Approximate values from a learned model for materials that may not exist.

With ML-r2SCAN+rVV10, we obtain for Ge29Se17Te54 glass (remark: a learned potential made the glass) a Young's modulus E of 19.6 GPa.
With ML-r2SCAN+rVV10, we obtain for As55Ga11Te34 glass (remark: a learned potential made the glass) a Young's modulus E of 25.3 GPa.
With ML-r2SCAN+rVV10, we obtain for As16S24Si60 glass (remark: a learned potential made the glass) a Young's modulus E of 57 GPa.
With ML-r2SCAN+rVV10, we obtain for Sc0.38Al0.34Hf0.28O1.64 glass (remark: a learned potential made the glass) a Young's modulus E of 145 GPa.
Calculations on Ti0.77Ta0.17Ge0.06O2.085 glass with ML-r2SCAN+rVV10 (remark: a learned potential made the glass) yield a Young's modulus E of 112 GPa.
Calculations on amorphous P25Nb40Te18Se17 with ML-r2SCAN+rVV10 (remark: a learned potential made the glass) yield a Young's modulus E of 67 GPa.
Calculations on H13O9Pd49Sr29 glass (ρ = 2.879 g/cm³) with ML-r2SCAN+rVV10 (remark: a learned potential made the glass) yield a Young's modulus E of 89 GPa.
Calculations on H7Nb83Si10 glass (ρ = 2.803 g/cm³) with ML-r2SCAN+rVV10 (remark: a learned potential made the glass) yield a Young's modulus E of 181 GPa.